Estimated by a model fitted to DFT

zircon-type ZrSiO4, Na-on-Zr substitution next to the Sb-on-Si substitution / ML-HSE06 / binding energy of the pair in charge state -2: 1.18 eV
rhombohedral perovskite LaAlO3, N_O-Sc_La complex / ML-HSE06 / association energy for N_O(+3) + Sc_La(0) → N_O–Sc_La(+3): 0.75 eV
anatase (TiO2), Ge on the Ti site next to a S atom occupying an O site / ML-HSE06 / binding energy for Ge_Ti(0) + S_O(+8) → Ge_Ti–S_O(+8): 0.35 eV
Hf0.5Zr0.5O2 in hafnia's polar orthorhombic form, with Hf and Zr in alternate (001) planes, nearest-neighbour configuration of the Ta-on-Zr substitution and a single Co interstitial / ML-predicted HSE06 / binding energy (positive if they attract) (between neutral defects): 0.43 eV